Approximate values: calculated results with some random noise added.

For the (Si(Al) + Si(Al)) complex in rhombohedral perovskite LaAlO3, we find the approximate HSE binding energy ((Si(Al)–Si(Al))^{2+} formed from Si(Al)^{+} + Si(Al)^{+}, energy cost of separating the pair) to be 0.5 eV.
Result for the (F(i) + C(O)) complex in monoclinic ZrO2 (No. 14) (remark: C_O–F_i(-1) can rearrange into a lower defect; the host may rearrange around C_O–F_i(-1); C_O–F_i can rearrange into a lower defect), approximate PBE0 level, (-/3-) charge transition level above the VBM: 4.1 eV.
We consider interstitial Ru (Ru(i)) diffusion in tetragonal SrTiO3 (4+ charge state, unpaired electrons: 2) (remark: The search reached its limit of time before it had tried every likely hop, so a lower path is likelier than usual; The test that the top is a first-order saddle didn't settle), for which the approximate r²SCAN migration barrier for 3D diffusion is about 0.78 eV.
In this work, the unrelaxed work of separation for crystalline RuTc on amorphous Al2O3 with 2 O/nm² between them (remark: a learned potential made the glass) at the approximate r²SCAN level is about 1.8 J m⁻².
If you need the E_c(top layer) - E_c(bottom layer) for a MoSSe/WSi2N4 van der Waals heterostructure, approximate r2SCAN+rVV10 with HSE06 band edges gives -0.70 eV.
Evaluating the E_rel (lowest found at r = 3.61 Å, q = +2, zero at the nearest pair) for N on C's site next to P on Si's site in 4H-SiC (P63mc) with approximate r²SCAN gives -0.80 eV.
Question: For the (In(Hf) + In(Hf)) complex in baddeleyite-type HfO2, what is the (0/2-) charge transition level above the VBM in approximate HSE? Answer: 1.17 eV.
